Estimated by a model fitted to DFT

hafnon, HfSiO4, substitutional chlorine on the oxygen sublattice next to a H_i interstitial by estimated HSE06 => stabilization energy of the pair in Cl_O(-1) + H_i(-1) → Cl_O–H_i(-2) 0.04 eV
wurtzite AlN, complex of O on the N site and an extra, interstitial Ni atom by surrogate HSE06 => neutral binding energy 1.05 eV
monoclinic HfO2, zirconium at a hafnium site beside a Nb_Hf substitution by ML-predicted HSE06 => neutral-state association energy 0 eV
4H-SiC [P63mc], P_C-Ni_i complex by ML-estimated HSE06 => binding energy of the complex formed via P_C(+1) + Ni_i(+1) → P_C–Ni_i(+2) -0.39 eV